According to ML-r2SCAN+rVV10, Ti$_{0.77}$Y$_{0.12}$Ba$_{0.11}$O$_{x}$ glass (remark: a learned potential made the glass) has a Young's modulus of 106 GPa.
At the ML-r2SCAN+rVV10 level, niobium pentoxide glass (remark: a learned potential made the glass) shows a Young's modulus of 64 GPa.
According to ML-r2SCAN+rVV10, amorphous Hf98P2 oxide (remark: a learned potential made the glass) has a Young's modulus of 149 GPa.
At the ML-r2SCAN+rVV10 level, amorphous Ni64Ti36 oxide (remark: a learned potential made the glass) shows a Young's modulus of 116 GPa.
According to ML-r2SCAN+rVV10, Te$_{0.73}$As$_{0.19}$Se$_{0.08}$ glass (remark: a learned potential made the glass) has a Young's modulus of 18.5 GPa.
At the ML-r2SCAN+rVV10 level, Te$_{0.78}$Sb$_{0.1}$Nb$_{0.09}$Se$_{0.03}$ glass (remark: a learned potential made the glass) shows a Young's modulus of 21.2 GPa.
At the ML-DFT (r2SCAN) level, Ni$_{0.62}$Ta$_{0.2}$P$_{0.13}$Si$_{0.05}$ glass (remark: a learned potential made the glass; the modulus is about 15% above a fully relaxed glass's) shows a Young's modulus of 151 GPa.
According to ML-r2SCAN+rVV10, amorphous Ge51Si25Hf21La3 oxide (remark: a learned potential made the glass) has a Young's modulus of 65 GPa.
At the ML-r2SCAN+rVV10 level, amorphous As17Sn10S35Se38 (remark: a learned potential made the glass) shows a Young's modulus of 14.8 GPa.
According to ML-r2SCAN+rVV10, S$_{0.64}$Sb$_{0.13}$In$_{0.12}$Ge$_{0.11}$ glass (remark: a learned potential made the glass) has a Young's modulus of 23.6 GPa.
According to ML-DFT (r2SCAN), amorphous W47Co36Al17 (remark: a learned potential made the glass; the modulus is about 15% above a fully relaxed glass's) has a Young's modulus of 191 GPa.
At the ML-r2SCAN+rVV10 level, Mg$_{0.47}$Hf$_{0.4}$Si$_{0.13}$O$_{1.53}$ glass (remark: a learned potential made the glass) shows a Young's modulus of 131 GPa.
According to ML-DFT (r2SCAN), Fe$_{0.79}$B$_{0.17}$Nb$_{0.04}$ glass (remark: a learned potential made the glass; the modulus is about 15% above a fully relaxed glass's) has a Young's modulus of 166 GPa.
According to ML-r2SCAN+rVV10, Ti$_{0.47}$Y$_{0.35}$Si$_{0.12}$W$_{0.06}$O$_{1.88}$ glass (remark: a learned potential made the glass) has a Young's modulus of 107 GPa.
At the ML-r2SCAN+rVV10 level, amorphous Te47Ge28Zn25 oxide (remark: a learned potential made the glass) shows a Young's modulus of 52.8 GPa.
At the ML-r2SCAN+rVV10 level, amorphous In67Al29Y4 oxide (remark: a learned potential made the glass) shows a Young's modulus of 115 GPa.
According to ML-r2SCAN+rVV10, amorphous Si65P35 oxide (remark: a learned potential made the glass) has a Young's modulus of 60 GPa.
According to ML-DFT (r2SCAN), Pt$_{0.53}$B$_{0.35}$Zr$_{0.12}$ glass (remark: a learned potential made the glass; the modulus is about 15% above a fully relaxed glass's) has a Young's modulus of 136 GPa.
At the ML-r2SCAN+rVV10 level, Al$_{0.46}$Nb$_{0.44}$Sr$_{0.1}$O$_{1.89}$ glass (remark: a learned potential made the glass) shows a Young's modulus of 93 GPa.
According to ML-r2SCAN+rVV10, B$_{0.84}$Sr$_{0.16}$O$_{x}$ glass (remark: a learned potential made the glass) has a Young's modulus of 47.5 GPa.
According to ML-r2SCAN+rVV10, Sn$_{0.72}$Zn$_{0.21}$Ge$_{0.07}$O$_{1.79}$ glass (remark: a learned potential made the glass) has a Young's modulus of 119 GPa.
At the ML-r2SCAN+rVV10 level, Nb$_{0.49}$Sc$_{0.32}$Si$_{0.19}$O$_{2.08}$ glass (remark: a learned potential made the glass) shows a Young's modulus of 86 GPa.
According to ML-r2SCAN+rVV10, Zr$_{0.68}$Si$_{0.32}$O$_{x}$ glass (remark: a learned potential made the glass) has a Young's modulus of 110 GPa.
According to ML-DFT (r2SCAN), Ti$_{0.5}$Zr$_{0.37}$Si$_{0.13}$ glass (remark: a learned potential made the glass; the modulus is about 15% above a fully relaxed glass's) has a Young's modulus of 95 GPa.
At the ML-r2SCAN+rVV10 level, W$_{0.59}$Y$_{0.41}$O$_{2.38}$ glass (remark: a learned potential made the glass) shows a Young's modulus of 55 GPa.
At the ML-r2SCAN+rVV10 level, amorphous Si67Ge21Fe12 oxide (remark: a learned potential made the glass) shows a Young's modulus of 61 GPa.
According to ML-r2SCAN+rVV10, amorphous Sn78Zn17Si5 oxide (remark: a learned potential made the glass) has a Young's modulus of 121 GPa.
According to ML-r2SCAN+rVV10, silicon lanthanum oxynitride glass (Si$_{0.55}$La$_{0.45}$O$_{1.247}$N$_{0.352}$) (remark: a learned potential made the glass) has a Young's modulus of 89 GPa.
At the ML-r2SCAN+rVV10 level, B$_{0.5}$Na$_{0.22}$Si$_{0.22}$Zn$_{0.06}$O$_{1.36}$ glass (remark: a learned potential made the glass) shows a Young's modulus of 39.2 GPa.
At the ML-r2SCAN+rVV10 level, amorphous Sb28In25Te47 (remark: a learned potential made the glass) shows a Young's modulus of 26.6 GPa.
According to ML-r2SCAN+rVV10, amorphous Ge16Sb4Se80 (remark: a learned potential made the glass) has a Young's modulus of 13.2 GPa.
At the ML-r2SCAN+rVV10 level, silicon barium lanthanum oxynitride glass (Si$_{0.73}$Ba$_{0.17}$La$_{0.1}$O$_{1.362}$N$_{0.279}$) (remark: a learned potential made the glass) shows a Young's modulus of 76 GPa.